Estimated by a model fitted to DFT

With ML-predicted r2SCAN+rVV10, we obtain for a hexagonal Y$_5$Ge$_3$ (0001)/hexagonal cobalt (10$\bar{1}$0) junction an ideal work of separation of 2.94 J/m².
Calculations on Fm-3m KF(100) on P4/nmm LaOCl(001) with ML-predicted r2SCAN+rVV10 yield an ideal work of separation of 0.2 J/m².
Calculations on a hexagonal hafnium (0001)/cubic MgAg (110) junction with ML-predicted r2SCAN+rVV10 yield an ideal work of separation of 2.69 J/m².
With ML-predicted r2SCAN+rVV10, we obtain for an α-Po (100)/tetragonal Th$_2$N$_2$Te (103) junction (remark: this method failed a lab check: work of separation) an ideal work of separation of 0.59 J/m².
Calculations on lead (111) bonded to tetragonal zirconia-structured zirconia (001) with ML-predicted r2SCAN+rVV10 (remark: this method failed a lab check: a work of adhesion's change between two substrates) yield an ideal work of separation of 0.44 J/m².
Calculations on Fddd TiGe2(111) on I4/mmm Na2HgO2(001) with ML-predicted r2SCAN+rVV10 (remark: this method failed a lab check: work of separation) yield an ideal work of separation of 0.41 J/m².
With ML-predicted r2SCAN+rVV10, we obtain for an α-MoB (001)/L10 platinum manganese (001) junction an ideal work of separation of 4.32 J/m².
Calculations on a tetragonal pentatantalum trisilicide (110)/hexagonal Pt$_2$B (0001) junction with ML-predicted r2SCAN+rVV10 yield an ideal work of separation of 4.93 J/m².
With ML-predicted r2SCAN+rVV10, we obtain for a tetragonal cobalt distannide (101)/hexagonal Y$_5$Ge$_3$ (10$\bar{1}$0) junction an ideal work of separation of 2.26 J/m².
With ML-predicted r2SCAN+rVV10, we obtain for a hexagonal Ru$_7$B$_3$ (11$\bar{2}$0)/tetragonal zinc fluoride (100) junction (remark: this method failed a lab check: work of separation) an ideal work of separation of 1.12 J/m².
With ML-predicted r2SCAN+rVV10, we obtain for a hexagonal LaCu$_2$ (0001)/cubic rubidium calcium fluoride (100) junction (remark: this method failed a lab check: work of separation) an ideal work of separation of 0.49 J/m².
Calculations on a monoclinic niobium diantimonide (10$\bar{1}$)/PbFCl-type lanthanum fluorosulfide (001) junction with ML-predicted r2SCAN+rVV10 (remark: this method failed a lab check: work of separation) yield an ideal work of separation of 0.35 J/m².
Calculations on an AlB2-type yttrium disilicide (10$\bar{1}$0)/cubic calcium telluride (100) junction with ML-predicted r2SCAN+rVV10 (remark: this method failed a lab check: work of separation) yield an ideal work of separation of 0.43 J/m².
With ML-predicted r2SCAN+rVV10, we obtain for Fm-3m Pd(110) on Pnma BiCuS2(001) (remark: this method failed a lab check: work of separation) an ideal work of separation of 1.98 J/m².
With ML-predicted r2SCAN+rVV10, we obtain for a hexagonal hafnium diboride (10$\bar{1}$1)/face-centered cubic silver (110) junction an ideal work of separation of 2.29 J/m².
With ML-predicted r2SCAN+rVV10, we obtain for a cubic iron rhodium (111)/CrB-type tantalum monoboride (001) junction an ideal work of separation of 4.71 J/m².
With ML-predicted r2SCAN+rVV10, we obtain for a hexagonal Mo$_2$GaC (0001)/pyrite-type ruthenium ditelluride (111) junction (remark: this method failed a lab check: work of separation) an ideal work of separation of 3.03 J/m².
With ML-predicted r2SCAN+rVV10, we obtain for a cubic HfRu (110)/trigonal CaMg$_2$Bi$_2$ (0001) junction (remark: this method failed a lab check: work of separation) an ideal work of separation of 1.79 J/m².
Calculations on a hexagonal neodymium (0001)/C15 YRh$_2$ (100) junction with ML-predicted r2SCAN+rVV10 yield an ideal work of separation of 3.04 J/m².
Calculations on a rhombohedral LiPb (11$\bar{2}$0)/pyrochlore gadolinium stannate (110) junction with ML-predicted r2SCAN+rVV10 (remark: this method failed a lab check: work of separation) yield an ideal work of separation of 1.1 J/m².
With ML-predicted r2SCAN+rVV10, we obtain for a CsCl-type PrCd (111)/cubic TiIr$_3$ (111) junction an ideal work of separation of 3.42 J/m².
Calculations on Pa-3 PdAs2(110) on P63/mmc AgAlO2(10-10) with ML-predicted r2SCAN+rVV10 (remark: this method failed a lab check: work of separation) yield an ideal work of separation of 0.68 J/m².
Calculations on a B2 VTc (110)/1T-PdTe$_2$ (0001) junction with ML-predicted r2SCAN+rVV10 yield an ideal work of separation of 2.44 J/m².
With ML-predicted r2SCAN+rVV10, we obtain for a rock-salt thorium monophosphide (100)/cubic rubidium selenide (110) junction (remark: this method failed a lab check: work of separation) an ideal work of separation of 0.57 J/m².
With ML-predicted r2SCAN+rVV10, we obtain for a WC-type molybdenum phosphide (0001)/bcc potassium (111) junction an ideal work of separation of 1.61 J/m².
With ML-predicted r2SCAN+rVV10, we obtain for a rhombohedral aluminum fluoride (01$\bar{1}$2)/scheelite-type hafnium germanate (001) junction an ideal work of separation of 1.53 J/m².
With ML-predicted r2SCAN+rVV10, we obtain for a trigonal GST (0001)/tetragonal tin dioxide (101) junction an ideal work of separation of 0.47 J/m².
Calculations on a zinc-blende beryllium telluride (111)B/rhombohedral cadmium chloride (0001) junction with ML-predicted r2SCAN+rVV10 yield an ideal work of separation of 0.11 J/m².
Calculations on a tetragonal mercuric iodide (001)/stannite Cu$_2$CdSnTe$_4$ (001) junction with ML-predicted r2SCAN+rVV10 yield an ideal work of separation of 0.29 J/m².
With ML-predicted r2SCAN+rVV10, we obtain for an orthorhombic ruthenium diarsenide (001)/cubic indium phosphide (110) junction an ideal work of separation of 1.45 J/m².
With ML-predicted r2SCAN+rVV10, we obtain for F-43m CuCl(100) on Fm-3m K2Se(110) an ideal work of separation of 0.81 J/m².
With ML-predicted r2SCAN+rVV10, we obtain for a tetragonal trinickel phosphide (100)/spinel zinc rhodium oxide (100) junction (remark: this method failed a lab check: work of separation) an ideal work of separation of 2.73 J/m².